Estimates, from a fitted model

Columns: ML-estimated fundamental band gap [eV]; ML-estimated enthalpy of formation [eV atom⁻¹]; ML-estimated highest Γ-point phonon frequency [wavenumbers]; ML-estimated volume per atom [Å³]; ML-estimated Debye temperature [K]
KH0.4F0.6 | 6.18 -1.86 654 21 322
Be(ScS2)2 | 2.47 -1.90 524 19.3 424
Cu0.98K0.02CSNI0.04 | 3.82 0.14 2141 17.4 254
KGdGeSe0.24S3.76 | 3.12 -1.46 418 26 226
Al0.3In0.7As | 1.07 -0.38 351 26 273
BaSc0.8B1.2S6 | 2.68 -1.26 865 22 263
CaNd2Ti3O10 | 3.35 -3.54 819 12.1 535
Ibam Tl2Cu2SnSe3S | 1.07 -0.35 300 24 178